Surrogate-model predictions

Compound  Method  Remark  Work of separation [J/m²]
tetragonal TiAl3 (101) on top of orthorhombic K2S3 (110)  ML-estimated r²SCAN+rVV10  this method failed a lab check: work of separation  1.3
cubic Sr3SnO (110) on top of rhombohedral NiS (11-20)  ML-estimated r²SCAN+rVV10  -  1.8
fcc Au (100) on top of monoclinic Ti8Se3 (001)  ML-estimated r²SCAN+rVV10  -  3
TiAl (101) coating on Si-terminated CoSi (111)  ML-estimated r²SCAN+rVV10  this method has passed no lab check, and failed one on pairs that react  3.8
bcc Na (110) on top of hexagonal SrCuAs (10-12)  ML-estimated r²SCAN+rVV10  this method failed a lab check: work of separation  0.7
cubic Cu3Au (100) on top of orthorhombic CsPbBr3 (010)  ML-estimated r²SCAN+rVV10  this method failed a lab check: work of separation  0.9
hexagonal Sr (10-11) on top of hexagonal TiSe (10-10)  ML-estimated r²SCAN+rVV10  -  1.1
tetragonal V8N (110) on top of half-Heusler VFeSb (110)  ML-estimated r²SCAN+rVV10  this method failed a lab check: work of separation  3.7
P42/mnm RuO2(110) on Fd-3m ZnRh2O4(100)  ML-estimated r²SCAN+rVV10  this method failed a lab check: work of separation  2
Fm-3m HfN(100) on R-3m BaNiF6(10-10)  ML-estimated r²SCAN+rVV10  this method failed a lab check: work of separation  3.9
tetragonal Sr2Nb5O9 (001) on top of hexagonal Ta2AlC (0001)  ML-estimated r²SCAN+rVV10  -  2.2
orthorhombic IrGe (001) on top of hexagonal Li3As (10-11)  ML-estimated r²SCAN+rVV10  this method failed a lab check: work of separation  1.5
cubic PdCu3 (110) on top of hexagonal Re (10-11)  ML-estimated r²SCAN+rVV10  -  4.2
fcc Pt (111) on top of tetragonal ZnCN2 (110)  ML-estimated r²SCAN+rVV10  this method failed a lab check: work of separation  1
TiSi2 (010) [Fddd] on top of cubic RuAl (111)  ML-estimated r²SCAN+rVV10  -  5.2
tetragonal InGaAs2 (100) [zincblende (110)] on top of tetragonal CsN3 (110)  ML-estimated r²SCAN+rVV10  -  0.2
Fm-3m Co2FeSi(100) on P41212 SiO2(100)  ML-estimated r²SCAN+rVV10  this method failed a lab check: work of separation  2.3
B2 ErMg (111) on top of orthorhombic PtSi (100)  ML-estimated r²SCAN+rVV10  -  3.6
cubic Fe (110) on top of orthorhombic Sr2PdO3 (001)  ML-estimated r²SCAN+rVV10  this method failed a lab check: work of separation  0.8
fcc Ac (111) on top of trigonal Ti6O (0001)  ML-estimated r²SCAN+rVV10  -  2.7
delafossite PtCoO2 (0001) on top of WC-type MoP (10-10)  ML-estimated r²SCAN+rVV10  -  5.3
C15 LuIr2 (111) on top of orthorhombic ZrGe2 (010)  ML-estimated r²SCAN+rVV10  -  3.8
C15 YRh2 (100) on top of rhombohedral Sb2Te3 (0001)  ML-estimated r²SCAN+rVV10  this method failed a lab check: work of separation  2.3
cubic ScPt3 (100) on top of monoclinic Co2Al9 (001)  ML-estimated r²SCAN+rVV10  -  4.9
Ir (111) coating on Ti2N (101)  ML-estimated r²SCAN+rVV10  this method has passed no lab check, and failed one on pairs that react  4.3
P63/mmc Ta2AlC(0001) on Pnma GeS(100)  ML-estimated r²SCAN+rVV10  this method failed a lab check: work of separation  2.8
cubic Pd16S7 (110) on top of cubic MgAg (110)  ML-estimated r²SCAN+rVV10  -  2.6
hexagonal Sr (0001) on top of cubic GaSb (110)  ML-estimated r²SCAN+rVV10  this method failed a lab check: work of separation  1.5
P4mm BaTiO3(110) on R-3m LiCoO2(10-14)  ML-estimated r²SCAN+rVV10  -  1.2
cubic LaRu2 (100) on top of bcc Cs (100)  ML-estimated r²SCAN+rVV10  -  0.9
rhombohedral Ti5Al2C3 (0001) on top of cubic ScSb (100)  ML-estimated r²SCAN+rVV10  -  2.7
cubic HfN (100) on top of monoclinic ZnV2O6 (201)  ML-estimated r²SCAN+rVV10  this method failed a lab check: work of separation  2.7